A fitted model's guesses for possibly hypothetical materials (not first-principles results)

Ag₇Zn₁₂ [Pbam] | ML-DFT (r2SCAN) | smallest principal plasma frequency: 6.7 eV
CoHf₃S₆ [P31m] | ML-DFT (r2SCAN) | lowest of the three principal unscreened plasma energies: 0.6 eV
RbAg2Cl3 [Cmcm] | ML-hybrid DFT (HSE06) | estimated band-gap energy (incl. SOC): 3.4 eV
Fm-3m AgBr(110) on I4/mmm Bi2O2Se(103) | ML-r2SCAN+rVV10 with HSE06 band edges | Ec(AgBr) - Ec(Bi₂O₂Se): 1.0 eV
amorphous Sb24Ge55Se21 | ML-r2SCAN+rVV10 (remark: a learned potential made the glass) | mean coordination number: 3
Cu₅Ga₃ [P-3m1] | ML-DFT (r2SCAN) | atomization energy per atom: 3.6 eV atom⁻¹
palmierite-type Sr₃V₂O₈(01-12)/orthorhombic PbCl₂(100) | ML-r2SCAN+rVV10 with HSE06 band edges | Ec(Sr₃V₂O₈) - Ec(PbCl₂): 0.6 eV
LiFe2O5 [Pmn21] | ML-r2SCAN+U | bandgap pressure coefficient αP: -5 meV/GPa
MnCr(PO₄)₂ [P2₁/m] | ML-r2SCAN+U | separation of the two highest valence bands in the VBM spin channel: 0.03 eV
Hf₅Ru₆Sb [Immm] | ML-DFT (r2SCAN) | atomization energy per atom: 6.8 eV atom⁻¹
Ba₇YBe₁₃In₂Co₂ [R3m] | ML-DFT (r2SCAN) | ε2^inter(1.25 eV): 23
Y₂Nb₃Fe [R-3m] | ML-DFT (r2SCAN) | θD: 266 K
Zn₂Ir₃P [R-3m] | ML-DFT (r2SCAN) | perceptual lightness L*: 80
TbNiC2 [Amm2] | ML-DFT (r2SCAN) | ε2^inter(1.5 eV): 11
ZrWB [Cmcm] | ML-DFT (r2SCAN) | reflectivity for light of wavelength 550 nm: 51 %
CaRuB₄ [Pbam] | ML-r2SCAN + SOC | Eg (r2SCAN+SOC): 0.2 eV
NiCu₄Zn₅ [P4/mmm] | ML-DFT (r2SCAN) | lowest of the three principal unscreened plasma energies: 7.7 eV
Sr₆Ti₆Ga₆Bi₅O₃₆ [P4/mmm] | ML-DFT (r2SCAN) | binding energy per atom relative to free atoms (SOC included): 5.3 eV atom⁻¹
Pt₄Ge₅ [P6₃/mmc] | ML-DFT (r2SCAN) | reflectivity at the dip wavelength: 52 %
Dy₃AgGeSe₇ [P6₃] | ML-r2SCAN+rVV10 | Poisson ratio: 0.31
YZr3Pt2 [Pmc21], (010) surface | ML-DFT (r2SCAN) | average surface stress (fxx + fyy)/2 (positive in tension): 1.3 N/m
Zr5Zn2Co6Sn5Au6 [Cmmm] | ML-DFT (r2SCAN) | imaginary part of the dielectric function at 633 nm: 22
UO₂F₂ [R-3m] | ML-hybrid DFT (HSE06) | reflectivity below the band gap: 0.057
Rb₃Fe₅O₉ [C2/c] | ML-r2SCAN+U shifted to the HSE06 gap | direct absorption edge (α = 10 μm⁻¹): 4.2 eV